These calculated values have been blurred a little, so none is exact.

Note that the approximate HSE06 hybrid DFT (0/+1) charge transition level below the CBM for a C–C defect pair (C_Ga–C_N) in GaN is 2.23 eV.
Estimated (-3/-2) charge transition level below the CBM for a vacancy of O next to a vacancy of Si in ZrSiO4 (I41/amd) (remark: v_O–v_Si can rearrange into a lower defect) (approximate HSE06 hybrid DFT): 0.4 eV.
The approximate HSE06 hybrid DFT data give the (+6/+7) charge transition level below the CBM for a C–W defect pair (C_O–W_In) in bixbyite In2O3 (remark: C_O–W_In(+7) has rearranged away from the named sites; the host may rearrange around C_O–W_In(+7); C_O–W_In(+7) may not be converged; C_O–W_In(+6) has rearranged away from the named sites; the host may rearrange around C_O–W_In(+6); C_O–W_In(+6) may not be converged; a level of C_O–W_In may be missing) as about 2.11 eV.
Property: (-2/-1) charge transition level below the CBM; system: a vacancy–H defect pair (V_O–H_i) in HfO4Zr (Pc, monoclinic, ordered mixed crystal); approximate HSE06 hybrid DFT value: about 0.72 eV.
The approximate HSE06 hybrid DFT result for the (+1/+2) charge transition level below the CBM of an O–F defect pair (O_F–F_i) in fluorite CaF2 (remark: O_F–F_i(+2) has rearranged away from the named sites; O_F–F_i(+1) has rearranged away from the named sites) is 8.69 eV.
Approximate HSE06 hybrid DFT puts the (-2/-1) charge transition level below the CBM for a Be–vacancy defect pair (Be_B–V_B) in h-BN (remark: Be_B–v_B can rearrange into a lower defect) at 2.8 eV.
In the case of Fe on Ga's site next to N on O's site in β-Ga2O3 (C2/m) (remark: Fe_Ga–N_O(+2) has rearranged away from the named sites; the host may rearrange around Fe_Ga–N_O(+2)), the (+1/+2) charge transition level below the CBM from approximate HSE06 hybrid DFT is about 3.34 eV.
For reference, the approximate HSE06 hybrid DFT (-1/0) charge transition level below the CBM for an Al–Ca defect pair (Al_Y–Ca_Y) in bixbyite O3Y2 is 4.2 eV.
